ML-DFT (r2SCAN) predicts that CaGaRh (#186) has an absorption of a small sphere in water (700 to 1350 nm) of 6.42 μm²/μm³.

ML-r²SCAN+rVV10 predicts that P-4m2 AlGaAs2(112) [zincblende (110)] on Pnma SnS(100) has an interface dipole of 0.64 eV.

ML-DFT (r2SCAN) gives ScPdAgAl (P-3m1) an interband ε2 (0.5 eV) of 70.

ML-DFT (r2SCAN) gives Mn8Ni13Te8 (#160) a size of the spin polarisation at Fermi level of 25.0 %.

ML-DFT (r2SCAN) gives Y3Ti3Te6N5O18 (P2/c) a strongest infrared line's intensity of 5634 km/mol.

ML-r²SCAN+U predicts that CdMgO6Ti2 (#146) (at 300 K) has a tunnelling percent of conductivity of 7.4.

ML-DFT (r2SCAN) gives K5O10P3 (#15) an elastic constant (C11) of 62 GPa.

ML-DFT (r2SCAN) predicts that Sr3Cu2Ga7 (R-3m) has an interband ε2 (5 eV) of 5.53.